Approximate values from a learned model for materials that may not exist (not first-principles results):

orthorhombic AlSiCP (Pmc2₁) | ML-r2SCAN+rVV10 | bulk elastic modulus: 148 GPa
cubic strontium hafnium molybdenum oxide Sr₄HfMo₃O₁₂ (Im3̄m) | ML-r2SCAN meta-GGA | bulk elastic modulus: 184 GPa
triclinic C₈H₁₅N₃O₃S (P1̄) | ML-r2SCAN+rVV10 | bulk elastic modulus: 14.5 GPa
monoclinic magnesium zinc sulfide Mg₂ZnS₃ (C2/c) | ML-r2SCAN+rVV10 | bulk elastic modulus: 83 GPa
rhombohedral yttrium palladium copper silicide Y₄PdCu₂Si (R3̄m) | ML-r2SCAN meta-GGA | bulk elastic modulus: 82 GPa
tetragonal calcium iridium phosphide CaIrP (I4₁md) | ML-r2SCAN+rVV10 | bulk elastic modulus: 127 GPa
monoclinic copper lead zinc antimonide Cu₂₇Pb₂Zn₂₄Sb₄ (C2/m) | ML-r2SCAN meta-GGA | bulk elastic modulus: 99 GPa
tetragonal Cd₂OS (P4̄m2) | ML-r2SCAN+rVV10 | bulk elastic modulus: 83 GPa
tetragonal Ac₂La₃Al₅P₁₀S₃₀ (P4bm) | ML-r2SCAN meta-GGA | bulk elastic modulus: 30.4 GPa
tetragonal LiCdInCoP₅ (P4̄m2) | ML-r2SCAN meta-GGA | bulk elastic modulus: 74 GPa
orthorhombic Ca₅Ga₂ intermetallic (Ibam) | ML-r2SCAN meta-GGA | bulk elastic modulus: 29.0 GPa
trigonal calcium magnesium arsenide CaMg₅As₄ (P3̄m1) | ML-r2SCAN+rVV10 | bulk elastic modulus: 57 GPa
Ni2(O2)3 (C2/m) | ML-r2SCAN meta-GGA | bulk elastic modulus: 32.7 GPa
rhombohedral Be₅PoTe₄ (R3m) | ML-r2SCAN+rVV10 | bulk elastic modulus: 59 GPa
tetragonal titanium platinum antimonide Ti₅PtSb₂ (I4/mcm) | ML-r2SCAN meta-GGA | bulk elastic modulus: 134 GPa
Lu2W2O7 (R-3m) | ML-r2SCAN+U | bulk elastic modulus: 215 GPa